## amorphous Hf69Si23Y8 oxynitride with 34% N
ML-r2SCAN+rVV10 results
remark: a learned potential made the glass
density: 8.00 g/cm^3

## non-crystalline C4Cu89La7
ML-r2SCAN meta-GGA results
remark: a learned potential made the glass
density: 8.23 g/cm^3